Output of a DFT surrogate for real and hypothetical materials (not first-principles results):

When Rb3KBe2F8 (space group Pm, no. 6) is calculated with ML-r2SCAN0, the clamped-ion dielectric permittivity ε(∞) is 1.88.
We ran ML-r²SCAN on pavonite (AgBi3S5) and found that its clamped-ion dielectric permittivity ε(∞) is 13.1.
We ran ML-r²SCAN on V2Te3O14 (space group C2, no. 5) and found that its optical dielectric constant calculated with r2SCAN is 4.45.
When RbTaNb2O8 (space group P2/m, no. 10) is calculated with ML-HSE, the clamped-ion dielectric permittivity ε(∞) is 3.82.
When Pr3C2S8I (space group C2/c) is calculated with ML-HSE, the clamped-ion dielectric permittivity ε(∞) is 5.37.
When NaBeSb (space group P63/mmc, no. 194) is calculated with ML-HSE, the clamped-ion dielectric permittivity ε(∞) is 8.4.
We ran ML-r²SCAN on Ba5ZrN4F2 (space group P63/mmc, no. 194) and found that its clamped-ion dielectric permittivity ε(∞) is 5.60.
We ran ML-HSE on RbTiHCr3O10 (space group C2/c, no. 15) and found that its clamped-ion dielectric permittivity ε(∞) is 3.65.
When RbHoS2 (space group R-3m, no. 166) is calculated with ML-r²SCAN, the optical dielectric constant calculated with r2SCAN is 4.48.
We ran ML-r²SCAN on BaMg3Br8O16 (space group C2, no. 5) and found that its clamped-ion dielectric permittivity ε(∞) is 3.24.
We ran ML-r²SCAN on Ca2ZrF8 (space group C2/m, no. 12) and found that its clamped-ion dielectric permittivity ε(∞) is 2.30.
When AcMnGeO5 (space group P-1, no. 2) is calculated with ML-r2SCAN+U and HSE06, the clamped-ion dielectric permittivity ε(∞) is 3.96.
When Mg4Cd3HgSb4As12 (space group Cc, no. 9) is calculated with ML-r2SCAN and r2SCAN+rVV10, the clamped-ion dielectric permittivity ε(∞) is 11.7.
When BeGeCl4 (space group Cmcm) is calculated with ML-HSE, the clamped-ion dielectric permittivity ε(∞) is 3.34.
When Sr6Ca2V3Te4O26F3 (space group P-4) is calculated with ML-r²SCAN, the clamped-ion dielectric permittivity ε(∞) is 3.30.
When YSb3S6 (space group P21/m, no. 11) is calculated with ML-r2SCAN and r2SCAN+rVV10, the clamped-ion dielectric permittivity ε(∞) is 9.1.
When LaZn3As3 (space group P-31c, no. 163) is calculated with ML-HSE, the clamped-ion dielectric permittivity ε(∞) is 12.7.
When Ho3LuHfGaRh3O14 (space group P1) is calculated with ML-r2SCAN0, the clamped-ion dielectric permittivity ε(∞) is 4.88.
When BaY2MnS5 (space group I4/mcm) is calculated with ML-r2SCAN and HSE06, the clamped-ion dielectric permittivity ε(∞) is 6.16.
We ran ML-HSE on ZnSb2 (space group Pna21, no. 33) and found that its clamped-ion dielectric permittivity ε(∞) is 11.8.
We ran ML-r2SCAN+U and HSE06 on RaGd2NiO5 (space group R3m) and found that its clamped-ion dielectric permittivity ε(∞) is 4.24.
When Lu3WO6(BO3) (space group P63, no. 173) is calculated with ML-HSE, the clamped-ion dielectric permittivity ε(∞) is 3.90.
We ran ML-HSE06, on the structure from r2SCAN on Ca2Fe2CoBiS2O5 (space group Pnma, no. 62) and found that its clamped-ion dielectric permittivity ε(∞) is 5.60.
When Rb3Li6Ag2H18Au (space group P-31c, no. 163) is calculated with ML-r²SCAN, the clamped-ion dielectric permittivity ε(∞) is 3.55.
We ran ML-r²SCAN on MgCa3Te4 (space group P-43m) and found that its optical dielectric constant calculated with r2SCAN is 4.08.
We ran ML-r2SCAN+rVV10 and HSE06 on LaNbO3(O2) (space group P21/c) and found that its clamped-ion dielectric permittivity ε(∞) is 3.88.
When Ba3GeO5 (space group R3m, no. 160) is calculated with ML-r²SCAN, the optical dielectric constant calculated with r2SCAN is 3.51.
We ran ML-r²SCAN on GeNbSbO6 (space group P3, no. 143) and found that its clamped-ion dielectric permittivity ε(∞) is 4.68.
When double perovskite Sr2GdRuO6 is calculated with ML-r2SCANh, the clamped-ion dielectric permittivity ε(∞) is 4.96.
We ran ML-HSE on BaTi2Ga2Si11O30 (space group C2/c, no. 15) and found that its clamped-ion dielectric permittivity ε(∞) is 2.73.
We ran ML-B3LYP on NaGaTi15O32 (space group Pmm2) and found that its clamped-ion dielectric permittivity ε(∞) is 4.29.
When Mg2YTaO6 (space group P21) is calculated with ML-HSE, the clamped-ion dielectric permittivity ε(∞) is 3.72.